# Estimates from a network trained on simulations (not first-principles results)

| Compound | Symmetry | System | Theory | Remark | Transition level ε(0/-) measured from the VBM [eV] |
|---|---|---|---|---|---|
| hexagonal La3CuSiS7 | P6_3, No. 173 | nitrogen-for-sulfur substitution (N_{S}) | ML-HSE06 | further charges may be stable | 0.60 |
| GaAl3N4 | Cm | N on Ga's site | ML-r²SCAN with HSE06 band edges | further charges may be stable | 2.63 |
| triclinic lutetium gallium sulfide Lu5GaS9 | P-1, No. 2 | magnesium-for-gallium substitution (Mg_{Ga}) | ML-r²SCAN with HSE06 band edges | further charges may be stable | 0.56 |
| triclinic C12H11N3O7 | P-1, No. 2 | carbon vacancy (V_{C}) | ML-HSE06 | further charges may be stable | 2.77 |
| Sr3SnO5 | I4/mcm | C on O's site | ML-r²SCAN with HSE06 band edges | further charges may be stable | 2.26 |
| monoclinic indium aluminum arsenide InAl2As3 | Cc, No. 9 | tin-for-indium substitution (Sn_{In}) | ML-r²SCAN with HSE06 band edges | further charges may be stable | 1.93 |
| Cu6NbInTe8 | P-42m | Nb vacancy | ML-r²SCAN+rVV10 with HSE06 band edges | further charges may be stable | 0.55 |
| o-phosphorus(V) oxide | - | nitrogen-for-oxygen substitution (N_{O}) | ML-r²SCAN with HSE06 band edges | further charges may be stable | 2.55 |
| LaY7O12 | C2/c | Zr on Y's site | ML-r²SCAN with HSE06 band edges | further charges may be stable | 5.25 |
| rhombohedral CdGe3Se4 | R-3m, No. 166 | phosphorus-for-selenium substitution (P_{Se}) | ML-r²SCAN with HSE06 band edges | further charges may be stable | 0.00 |
| BeSnN2 | Pna21 | C on N's site | ML-r²SCAN with HSE06 band edges | further charges may be stable | 1.21 |
| Sr6RaZr(BO3)6 | R-3 | Al on Zr's site | ML-DD-RSH-CAM | further charges may be stable | 2.17 |
| kotoite-type trimagnesium diborate | - | nitrogen-for-oxygen substitution (N_{O}) | ML-HSE06 | further charges may be stable | 2.87 |
| tetragonal KNaLaNbO5 | P4/nmm, No. 129 | zirconium-for-lanthanum substitution (Zr_{La}) | ML-HSE06 | further charges may be stable | 4.98 |
| Zr2ON2 | Cmc21 | N vacancy | ML-DD-RSH-CAM | further charges may be stable | 3.47 |
| monoclinic ordered In0.4Ga0.6N | C2, No. 5 | nitrogen interstitial (N_{i}) | ML-DD-RSH-CAM | further charges may be stable | 2.11 |